Properties predicted by machine learning (not first-principles results).

SrHf2MgBr12 in R3, No. 146 by ML-r2SCAN+U+rVV10 => m_h* 5 mₑ
W6Mo2FeBe3 in P-3m1, (11-21) surface by ML-r²SCAN => work function 4.5 eV
Ir2Si–β-Ga2O3(100) interface by ML-r²SCAN => interfacial energy 1.2 J/m2
Zn3Al3O8 in R-3m, No. 166 by ML-r2SCAN+rVV10 => bulk modulus 194 GPa
In0.5Ga0.5As0.125Sb0.875/AlAs0.1875Sb0.8125 on GaSb(001) by ML-HSE06+SOC (remark: this method failed a lab check) => VBO (In0.5Ga0.5As0.125Sb0.875 relative to AlAs0.1875Sb0.8125) 0.6 eV
interface of NaTaO3 with Sr0.5Pb0.5Zr0.5Ti0.5O3, coherently strained to (001)-oriented NaTa0.25Nb0.75O3 by an ML model of a dielectric-dependent hybrid+SOC (remark: this method failed a lab check) => CBO (Sr0.5Pb0.5Zr0.5Ti0.5O3 relative to NaTaO3) 0.2 eV
Y4In3MoN9 in P-1, No. 2 by ML-r²SCAN => modulus of rigidity (G) 62 GPa
(010)-oriented Sr4BeO5 surface in C2/m, No. 12, from the bulk band edges by ML-r²SCAN => IP 3.5 eV
Ba3TeO6 in P21/c, temperature: 300 by ML-r²SCAN => isotopically pure average lattice thermal conductivity at 300 K (r2SCAN, BTE) 1.0 W/m-K
interface of GaSb0.25As0.75 with Mg0.4375Zn0.5625Se, coherently strained to (001)-oriented InP by ML-HSE06+SOC (remark: this method failed a lab check) => VBO (GaAs0.75Sb0.25 relative to Zn0.5625Mg0.4375Se) 1.5 eV
bilayer LiC3F3O3 by ML-r2SCAN+rVV10 (remark: this method failed a lab check) => work of separation W_sep 0.18 J/m2
MgF2 in P42/mnm, No. 136 by ML-r2SCAN0 => static k value 5.0